ML-r2SCAN+U+rVV10 gives MgNi(CO3)2 in R-3 a bulk modulus of 129 GPa.

ML-r2SCAN predicts that ErScIn2 intermetallic in P2/m has a bulk modulus of 66 GPa.

ML-r2SCAN+rVV10 predicts that Hg2I3Cl in Pmm2 has a bulk modulus of 14 GPa.

ML-r2SCAN predicts that CaCuAgGe2 in I-4m2 has a bulk modulus of 80 GPa.